ML estimates for materials that may not exist

Task: estimate the ML-r2SCAN+rVV10 result for amorphous SiO₂–HfO₂ (61 mol% SiO₂, 39 mol% HfO₂) (remark: a learned potential made the glass).
Answer: formation energy -3.21 eV/atom

Task: estimate the ML-r2SCAN+rVV10 result for amorphous C66Si27Ti7 at 2.552 g/cm³ (remark: a learned potential made the glass).
Answer: formation energy 0.36 eV/atom

Task: estimate the ML-r2SCAN+rVV10 result for amorphous Ta₂O₅–Al₂O₃–TiO₂–SiO₂ (57.7 mol% Ta₂O₅, 22.5 mol% Al₂O₃, 10.8 mol% TiO₂, 9 mol% SiO₂) (remark: a learned potential made the glass).
Answer: formation energy -3.07 eV/atom

Task: estimate the ML-r2SCAN+rVV10 result for amorphous Zr₁₆C₄₅O₉H₃₀ (at.%, 2.711 g/cc) (remark: a learned potential made the glass).
Answer: formation energy -0.27 eV/atom

Q: What does ML-r2SCAN give for amorphous Co₇₅Sn₁₈B₇ (at.%) (remark: a learned potential made the glass)?
A: The formation energy is 0.16 eV/atom.

Task: estimate the ML-r2SCAN+rVV10 result for amorphous Bi77K12Al11 oxide (remark: a learned potential made the glass).
Answer: formation energy -1.53 eV/atom

Task: estimate the ML-r2SCAN+rVV10 result for amorphous Ge₅₂Te₃₉Se₉ (at.%) (remark: a learned potential made the glass).
Answer: formation energy 0.05 eV/atom

Q: What does ML-r2SCAN+rVV10 give for amorphous Ga₃₃As₃₃Se₃₄ (at.%) (remark: a learned potential made the glass)?
A: The formation energy is -0.34 eV/atom.

Task: estimate the ML-r2SCAN+rVV10 result for amorphous Zn46W24Ge21Si9 oxide (remark: a learned potential made the glass).
Answer: formation energy -1.98 eV/atom

Task: estimate the ML-r2SCAN+rVV10 result for amorphous Ge₇Si₉Sb₈Te₇₆ (at.%) (remark: a learned potential made the glass).
Answer: formation energy 0.05 eV/atom

Task: estimate the ML-r2SCAN+rVV10 result for amorphous Si50Al41B9 oxide (remark: a learned potential made the glass).
Answer: formation energy -2.99 eV/atom

Q: What does ML-r2SCAN+rVV10 give for amorphous Ge₂₃As₂₅Se₅₂ (at.%) (remark: a learned potential made the glass)?
A: The formation energy is -0.10 eV/atom.

Task: estimate the ML-r2SCAN+rVV10 result for amorphous HfO₂–Y₂O₃–Al₂O₃ (55.1 mol% HfO₂, 24.6 mol% Y₂O₃, 20.3 mol% Al₂O₃) (remark: a learned potential made the glass).
Answer: formation energy -3.66 eV/atom

Q: What does ML-r2SCAN+rVV10 give for amorphous ZnO–WO₃–Ga₂O₃–SiO₂ (53.9 mol% ZnO, 25.8 mol% WO₃, 12.4 mol% Ga₂O₃, 7.9 mol% SiO₂) (remark: a learned potential made the glass)?
A: The formation energy is -2.00 eV/atom.

Q: What does ML-r2SCAN+rVV10 give for amorphous Bi47Nb39La14 oxide (remark: a learned potential made the glass)?
A: The formation energy is -2.39 eV/atom.

Task: estimate the ML-r2SCAN+rVV10 result for amorphous B₀.₅₅K₀.₂₉Si₀.₁₆O₀.₇₉N₀.₃₄ (remark: a learned potential made the glass).
Answer: formation energy -2.05 eV/atom